Estimated by a model fitted to DFT

At the surrogate HSE06 level, the nearest-neighbour pair of the Sr_Hf substitutional defect and the Nb_Hf substitutional defect in ferroelectric orthorhombic HfO2 (remark: shallow levels aren't counted) shows a +1/-1 charge-state transition energy above the VBM of 1.06 eV.